Output of a DFT surrogate

With ML-r²SCAN, we obtain for the yttrium rhodium boride YRh2B2 (Fddd) an intraband plasma frequency of 3.85 eV. Calculations on In6Ga3Sn intermetallic (R32) with ML-r²SCAN yield an intraband plasma frequency of 6.45 eV. Calculations on Mo3Nb4Ta2Te18 (Cm) with ML-r²SCAN+rVV10 yield an intraband plasma frequency of 1.22 eV. Calculations on SrRhCr2 (Pca21) with ML-r²SCAN+rVV10 yield an intraband plasma frequency of 2.03 eV. With ML-r²SCAN, we obtain for AlGa9N2 (P4/mmm) an intraband plasma frequency of 6.30 eV. With ML-r²SCAN, we obtain for ZrNi2Sn2 intermetallic (C2/m) an intraband plasma frequency of 3.74 eV. With ML-r²SCAN, we obtain for Sr4SnAg intermetallic (P4/mmm) an intraband plasma frequency of 2.52 eV. With ML-r²SCAN, we obtain for Zr3TiNiRh intermetallic (P-1) an intraband plasma frequency of 2.46 eV. Calculations on Mo3Zn2 (C2/m) with ML-r²SCAN yield an intraband plasma frequency of 3.51 eV. Calculations on BaFe2Sn2 intermetallic (Pmmn) with ML-r²SCAN yield an intraband plasma frequency of 1.92 eV. Calculations on La3Pt8Au (R3m) with ML-r²SCAN yield an intraband plasma frequency of 3.30 eV. With ML-r²SCAN, we obtain for the barium iridium phosphide BaIr3P3 (Pm-3n) an intraband plasma frequency of 3.74 eV.